Rough figures, taken from calculations and perturbed at random.

For Ge in place of Al or Ga at the interface of Al0.25Ga0.75N on GaN(0001) (2.85×10¹⁴ per cm²), we find the approximate DFT (r2SCAN) solute energy relative to the main interface site (substituted for Al, second atomic layer on the Al0.25Ga0.75N side) to be 0.06 eV.
Note that the approximate DFT (r2SCAN) energy at the top of the highest solute-atom jump for O migration by the vacancy mechanism in TaC (Fm-3m, rock-salt, on C's site, paired with a vacancy of C) is 1.49 eV.
The valence band offset ΔEv (positive if lower in BaO2) for the Cu2WS4 (001)/BaO2 (001) heterojunction, according to approximate r2SCAN+rVV10 with HSE06 band edges, is about -0.8 eV.
This section concerns the W_{Hf}–Ga_{Hf} center in monoclinic HfZrO4 (Pc, monoclinic, ordered mixed crystal) (remark: a level of Ga_Hf–W_Hf may be missing), whose binding energy of the complex for neutral pair from neutral constituents (energy released on pairing) in approximate hybrid DFT (HSE06) is 2.80 eV.
[approximate r2SCAN (Ansatz, unrelaxed)] The segregation energy with respect to a bulk site for the carbon dopant replacing silicon at film site 1, next to 6 Ti and 2 Si atoms, in sample 11 of an amorphous Ti0.50Si0.50 contact to silicon is about -0.5 eV.
The approximate r2SCAN+rVV10 with HSE06 band edges result for the valence band offset ΔEv (positive if lower in Bi2Al4O9) of the Ge (110)/Bi2Al4O9 (100) heterojunction is 2.7 eV.
Question: For the Va_{Zr}–Hf_{Zr} center in monoclinic ZrO2 (remark: the host may rearrange around Hf_Zr–v_Zr(0); Hf_Zr–v_Zr can rearrange into a lower defect; the host may rearrange around v_Zr(0); v_Zr can rearrange into a lower defect), what is the binding energy of the complex for neutral pair from neutral constituents (energy released on pairing) in approximate hybrid DFT (HSE06)? Answer: 0.59 eV.
Approximate HSE06 + spin-orbit coupling puts the conduction band offset ΔEc (positive if lower in In0.875Al0.125As0.125P0.875) for the interface of In0.875Al0.125As0.125P0.875 with In0.75Al0.25As0.4375P0.5625, strained to InP (001) at about 0.03 eV.
The approximate hybrid DFT (HSE06) prediction for the E(0/-1) - E_VBM of Li on Ga's site next to Li on Ga's site in β-Ga2O3 (C2/m) is 1.9 eV.
Q: What is the approximate hybrid DFT (HSE06) dopant energy at the interface relative to that in bulk GaSb for InAs on (001) GaSb with Al substitution for Ga at the interface (incorporated dose: 1.33x10^14 at/cm2)? A: -0.11 eV.
Question: For B migration by the interstitial mechanism in HfSiO4 (I41/amd, zircon-type, charge +3), what is the ΔEm ([0 0 1] direction) in approximate hybrid DFT (HSE06)? Answer: about 0.50 eV.
The approximate hybrid DFT (HSE06) result for the binding energy of the complex for neutral pair from neutral constituents (energy released on pairing) of the Va_{N}–Mg_{Si} center in beta-Si3N4 is 4.77 eV.
The table lists the approximate DFT (r2SCAN) migration barrier for 3D diffusion for K hopping between interstitial positions in ZnSe (+1 charge state) as 1.08 eV.
For reference, the approximate DFT (r2SCAN) shift in band alignment of Si0.5Ge0.5 with respect to silicon for N in place of Ge or Si at the interface of Si0.5Ge0.5 on Si(001) (1.69×10¹⁴ per cm²) (remark: another sort of site lies lower; the alloy is an ordered stand-in) is 0.0 eV.
Approximate DFT (r2SCAN) predicts the segregation energy per defect for a Σ13(510) grain boundary in Cu with C in hole 2 to be -0.6 eV.
